# Values estimated by a neural network for materials that may not exist (not calculations)

Calculations on monolayer MoSSe (Se side down) on PdBi2 with ML-r2SCAN+rVV10 with HSE06 band edges (remark: this method failed a lab check) yield an n-type SBH of 0.5 eV.